Rough figures, taken from calculations and perturbed at random

With approximate HSE06, we obtain for the Cl_O-H_i complex in monoclinic ZrO2 a +2/0 ionization level above the VBM of 3.58 eV.